# Values estimated by a neural network for possibly hypothetical materials

* Ge₃Au [Fd-3m, cubic]: ML-r2SCAN predicted electronic band gap 0.00 eV
* Nd₂Sc₁₈Zn₃Mo₁₂S₂₈ [C2, monoclinic]: ML-r2SCAN (remark: 4f levels left out) predicted electronic band gap 0.15 eV
* Cu₂VPb [I4/mmm, tetragonal]: ML-r2SCAN predicted electronic band gap 0.00 eV
* SmNiH₄ [Cmcm, orthorhombic]: ML-r2SCAN (remark: 4f levels left out) predicted electronic band gap 0.00 eV
* CuFe₄Zn₈ [I4/mmm, tetragonal]: ML-r2SCAN predicted electronic band gap 0.00 eV
* KIr₂Ge₂ [I4/mmm, tetragonal]: ML-r2SCAN predicted electronic band gap 0.00 eV
* TiPd6Al5 [Immm]: ML-r2SCAN predicted electronic band gap 0.00 eV
* PdAg₂Au [I4/mmm, tetragonal]: ML-r2SCAN predicted electronic band gap 0.00 eV
* Ba₂GePbSeO₄ [P4/nmm, tetragonal]: ML-r2SCAN+rVV10 predicted electronic band gap 1.38 eV
* NiSi₉ [P-3m1, trigonal]: ML-r2SCAN predicted electronic band gap 0.00 eV
* Ca₂Y₂Pt₃ [R-3m, rhombohedral]: ML-r2SCAN predicted electronic band gap 0.00 eV
* Ra3ZnO4 [C2/c]: ML-r2SCAN+rVV10 predicted electronic band gap 2.51 eV
* Sr₁₂In₄Fe₂Au [Imm2, orthorhombic]: ML-r2SCAN predicted electronic band gap 0.00 eV
* LiAu₃TiTe₄ [P-43m, cubic]: ML-r2SCAN+rVV10 predicted electronic band gap 1.04 eV
* Pd₂Ta₅W₂N₆ [P3m1, trigonal]: ML-r2SCAN+rVV10 predicted electronic band gap 0.00 eV
* Be2LaB18 [P4/mmm]: ML-r2SCAN predicted electronic band gap 0.00 eV